formula, theory, remark, conduction band offset (In0.1875Ga0.8125N relative to In0.3125Ga0.6875N) [eV]
In0.3125Ga0.6875N/In0.1875Ga0.8125N heterostructure on GaN(0001), ML-HSE06 + spin-orbit coupling, this method failed a lab check, 0.31